Within ML-r²SCAN, orthorhombic CrCoSe (space group Pnma, orthorhombic) is found to have a net spin moment of 0.394 μB/atom.
ZnCoO(PO4) (space group C2/c) (at 300 K) was studied in ML-r2SCAN+U, where its thermal diffusivity of the lattice equals 1.17 mm²/s.
Within ML-r²SCAN, VMo2Sb (space group Ama2) is found to have a lowest-energy plasmon of 20.8 eV.
Within ML-r2SCAN+U, monoclinic MnCr2TeO8 (space group C2, monoclinic) is found to have a vibrational free energy at 600 K of -11 meV per atom.